| formula | method | remark | metal–substrate work of adhesion Wa (not exceeding 2σ_metal) [J m⁻²] |
|---|---|---|---|
| Ag(001)/NbO(110) (niobium monoxide structure) | ML-r2SCAN+rVV10 | this method failed a lab check | 2.10 |
| Ag(001)/VC(001) (rock salt structure) | ML-r2SCAN+rVV10 | this method failed a lab check | 1.67 |
| Nb(110)/Y2SiO5(−111) (X2 oxyorthosilicate structure) | ML-r2SCAN+rVV10 | this method failed a lab check | 1.54 |
| Ni(111)/In2O3(01−12) (corundum structure) | ML-r2SCAN+rVV10 | this method failed a lab check | 2.11 |
| Ca(001)/BN(0001) (layered boron nitride structure) | ML-r2SCAN+rVV10 | this method failed a lab check | 0.303 |
| Cu(001)/VSi2(0001) (C40 structure) | ML-r2SCAN+rVV10 | this method failed a lab check | 3.31 |
| Tl(0001) on Ta2Si(112) (CuAl2 structure) | ML-r2SCAN+rVV10 | this method failed a lab check | 0.93 |
| Mo(110) on IrSi(010) (MnP structure) | ML-r2SCAN+rVV10 | this method failed a lab check | 4.92 |
| Zr(0001) on Si2N2O(010) (sinoite structure) | ML-r2SCAN+rVV10 | this method failed a lab check | 3.31 |
| Ir(001)/WO3(010) (monoclinic tungsten trioxide structure) | ML-r2SCAN+rVV10 | this method failed a lab check | 0.88 |
| Sn(100)/MoO2(100) (tugarinovite structure) | ML-r2SCAN+rVV10 | this method failed a lab check | 0.87 |
| Tl(0001)/TiSi2(010) (C49 structure) | ML-r2SCAN+rVV10 | this method failed a lab check | 0.93 |
| Zn(0001)/Nb2C(01−12) (anti-CdI2 structure) | ML-r2SCAN+rVV10 | this method failed a lab check | 1.16 |
| Ca(111)/CaZrO3(001) (orthorhombic perovskite structure) | ML-r2SCAN+rVV10 | this method failed a lab check | 1.13 |
| Mg(0001)/Y2Si2O7(110) (thortveitite structure) | ML-r2SCAN+rVV10 | this method failed a lab check | 0.68 |
| Tl(0001)/TaC(001) (rock salt structure) | ML-r2SCAN+rVV10 | this method failed a lab check | 0.95 |
| Ce(001) on ZrSi(111) (FeB structure) | ML-r2SCAN+rVV10 | this method failed a lab check | 2.73 |
| Bi(0001) on BP(110) (zinc blende structure) | ML-r2SCAN+rVV10 | this method failed a lab check | 0.53 |
| Bi(0001)/Sr-terminated SrHfO3(101) (orthorhombic perovskite structure) | ML-r2SCAN+rVV10 | this method failed a lab check | 0.397 |
| Cr(110) on Si3N4(10−10) (α-silicon nitride structure) | ML-r2SCAN+rVV10 | this method failed a lab check | 3.26 |
| Cd(0001)/Si-terminated RuSi(111) (caesium chloride structure) | ML-r2SCAN+rVV10 | this method failed a lab check | 0.91 |
| Ni(001)/Nb-terminated NbB2(0001) (aluminium diboride structure) | ML-r2SCAN+rVV10 | this method failed a lab check | 5.6 |
| Au(001) on Si-ended W5Si3(110) (W5Si3 structure) | ML-r2SCAN+rVV10 | this method failed a lab check | 2.49 |
| Pb(111)/Ti-terminated CaTiO3(010) (orthorhombic perovskite structure) | ML-r2SCAN+rVV10 | this method failed a lab check | 0.53 |
| CuAu(101)/Ti-terminated Ti2AlC(0001) (211 MAX structure) | ML-r2SCAN+rVV10 | this method failed a lab check | 2.79 |
| Ni(001)/MoSi2(001) (molybdenum disilicide structure) | ML-r2SCAN+rVV10 | this method failed a lab check | 4.80 |
| Al3Sc(111) on Si-ended Mo5Si3(110) (W5Si3 structure) | ML-r2SCAN+rVV10 | this method failed a lab check | 2.54 |
| Au(111) on MgTiO3(0001) (ilmenite structure) | ML-r2SCAN+rVV10 | this method failed a lab check | 0.74 |
| Cd(0001) on Y2SiO5(−111) (X2 oxyorthosilicate structure) | ML-r2SCAN+rVV10 | this method failed a lab check | 0.65 |
| Cu(111)/V2C(111) (ζ-Fe2N structure) | ML-r2SCAN+rVV10 | this method failed a lab check | 3.14 |
| Al(001)/Ta-terminated Ta2AlC(0001) (211 MAX structure) | ML-r2SCAN+rVV10 | this method failed a lab check | 2.35 |
| Pd(001)/PtSi(011) (MnP structure) | ML-r2SCAN+rVV10 | this method failed a lab check | 3.74 |